Estimates for ideal, clean interfaces

{"compound": "Fm-3m TiN(100) on Fm-3m LiH(100)", "method": "ML-predicted r2SCAN+rVV10", "remark": "this method failed a lab check: work of separation", "ideal work of separation [J m-2]": 0.47}
{"compound": "Pm-3m CoAl(110) on Pnma LaScO3(001)", "method": "ML-predicted r2SCAN+rVV10", "remark": "this method failed a lab check: work of separation", "ideal work of separation [J m-2]": 1.65}
{"compound": "SrTl(111)/RbAu(110) interface", "method": "ML-predicted r2SCAN+rVV10", "remark": "this method failed a lab check: work of separation", "ideal work of separation [J m-2]": 0.84}
{"compound": "Cu(111)/PtSn2(111) interface", "method": "ML-predicted r2SCAN+rVV10", "ideal work of separation [J m-2]": 1.88}
{"compound": "Ta2GaC(0001)/Ta4AlC3(0001) interface", "method": "ML-predicted r2SCAN+rVV10", "ideal work of separation [J m-2]": 6.4}
{"compound": "Al5C3N(0001)/cubic C(111) interface", "method": "ML-predicted r2SCAN+rVV10", "ideal work of separation [J m-2]": 2.33}
{"compound": "TiGa3(101)/t-HfO2(100) interface", "method": "ML-predicted r2SCAN+rVV10", "remark": "this method failed a lab check: work of separation", "ideal work of separation [J m-2]": 1.39}
{"compound": "P6/mmm LaGa2(10-12) on I4/m Ti4O5(100)", "method": "ML-predicted r2SCAN+rVV10", "ideal work of separation [J m-2]": 1.66}
{"compound": "LiGa(110)/Ir2P(111) interface", "method": "ML-predicted r2SCAN+rVV10", "ideal work of separation [J m-2]": 2.82}
{"compound": "Be(0001) on LaOCl(001) (matlockite structure)", "method": "ML-predicted r2SCAN+rVV10", "remark": "this method failed a lab check: a work of adhesion's change between two substrates", "ideal work of separation [J m-2]": 0.29}
{"compound": "P63/mmc C(0001) on Pmmn Cu3Ge(001)", "method": "ML-predicted r2SCAN+rVV10", "ideal work of separation [J m-2]": 0.45}
{"compound": "LaScO3(100)/CuBr(110) interface", "method": "ML-predicted r2SCAN+rVV10", "ideal work of separation [J m-2]": 0.92}
{"compound": "Te2SO7(010)/BaGeO3(001) interface", "method": "ML-predicted r2SCAN+rVV10", "ideal work of separation [J m-2]": 0.17}
{"compound": "RbTmS2(10-14)/CuCrO2(1-102) interface", "method": "ML-predicted r2SCAN+rVV10", "ideal work of separation [J m-2]": 0.83}
{"compound": "P3121 IrGe4(0001) on P63/mmc Ti2AlC(0001)", "method": "ML-predicted r2SCAN+rVV10", "ideal work of separation [J m-2]": 4.28}
{"compound": "hexagonal NbN(10-11)/ZrTe3(10-1) interface", "method": "ML-predicted r2SCAN+rVV10", "ideal work of separation [J m-2]": 2.46}
{"compound": "P63/mmc Ti2AlN(0001) on Fm-3m Al(111)", "method": "ML-predicted r2SCAN+rVV10", "ideal work of separation [J m-2]": 3.98}
{"compound": "CaGeN2(110)/LuTaO4(010) interface", "method": "ML-predicted r2SCAN+rVV10", "ideal work of separation [J m-2]": 1.31}
{"compound": "cubic La(111)/TlCl(110) interface", "method": "ML-predicted r2SCAN+rVV10", "remark": "this method failed a lab check: work of separation", "ideal work of separation [J m-2]": 1.22}
{"compound": "BaH2(100)/LiBr(110) interface", "method": "ML-predicted r2SCAN+rVV10", "ideal work of separation [J m-2]": 0.61}
{"compound": "Ru(0001)/NaCl(110) interface", "method": "ML-predicted r2SCAN+rVV10", "remark": "this method failed a lab check: work of separation", "ideal work of separation [J m-2]": 0.71}
{"compound": "K(110) bonded to IrO2(100)", "method": "ML-predicted r2SCAN+rVV10", "remark": "this method has passed no lab check, and failed one on pairs that react", "ideal work of separation [J m-2]": 2.23}
{"compound": "TiSi2(001) [Fddd]/HfB2(0001) interface", "method": "ML-predicted r2SCAN+rVV10", "ideal work of separation [J m-2]": 4.7}
{"compound": "YPd3(111)/Nb3Ge(110) interface", "method": "ML-predicted r2SCAN+rVV10", "ideal work of separation [J m-2]": 3.44}